Surrogate-model predictions for real and hypothetical materials

## monoclinic Mg5Pt6Y [P2/m]
ML-r²SCAN results
E_form: -0.95 eV atom⁻¹

## monoclinic GeO5Pd3 [P2_1], O vacancy
ML-r2SCAN with HSE06 band edges results
remark: further charges may be stable
(+/0) thermodynamic transition level above the valence band edge: 0.37 eV